{"compound": "Mg3CrN4", "space_group": "Pmn2_1", "method": "ML-DFT-r2SCAN", "shear modulus [GPa]": 60}
{"compound": "LiDy42InSi14Hg7", "space_group": "Pm", "method": "ML-r2SCAN+rVV10", "shear modulus [GPa]": 40.4}
{"compound": "La5Nb4S", "space_group": "I4/m", "method": "ML-DFT-r2SCAN", "shear modulus [GPa]": 19.5}
{"compound": "K7Sn3Se7", "space_group": "P-1", "method": "ML-r2SCAN+rVV10", "shear modulus [GPa]": 8.9}